Estimated by a model fitted to DFT

ML-predicted r²SCAN+rVV10 run on Ba2MgWO6(111) on top of Si(110) finished: work of separation = 0.94 J/m²